Mg3Cu4Sc2 in C2/m was studied in ML-DFT (r2SCAN), where its rms Fermi velocity ⟨v_F²⟩^(1/2) equals 4.76 ×10⁵ m/s.

Within ML-DFT (r2SCAN), Y2AlS in Cmcm is found to have a ħω_p (max) of 3.82 eV.

An I dopant on a S site in NaErS2 in R-3m (at the chemical potential limit most favorable to the defect) was studied in ML-r²SCAN with HSE06 band edges (remark: further charges may be stable), where its ΔEf(q = +1) with the Fermi energy at the VBM equals -1.32 eV.

Within ML-r²SCAN+rVV10, K2Hf3Cl9 in C2/m is found to have a valence-band separation Ev1 − Ev2 of 0.952 eV.